A fitted model's guesses for real and hypothetical materials.

We ran ML-HSE06 hybrid DFT on Hf6Tl6As2S21 (No. 11) and found that its predicted band gap is 1.67 eV. We ran ML-HSE06 hybrid DFT on KHAs2O6 (P21/c) and found that its predicted band gap is 5.18 eV. When K3Rb3CdBr8 (No. 9) is calculated with ML-HSE06 hybrid DFT, the predicted band gap is 4.66 eV. We ran ML-HSE06 hybrid DFT on BaScO(AcO3) (No. 62) and found that its predicted band gap is 4.75 eV. We ran ML-HSE06+D3 on LiAl(MoO3)2 (No. 146) and found that its predicted band gap is 1.62 eV. When MgZrAgAu (No. 216) is calculated with ML-HSE06 hybrid DFT, the predicted band gap is 0.00 eV. We ran ML-GW (G₀W₀@r2SCAN) on KRhTeO6 (P312) and found that its predicted band gap is 1.67 eV. We ran ML-HSE06 hybrid DFT on C14H14CuTaN2O2 (No. 7) and found that its predicted band gap is 2.82 eV.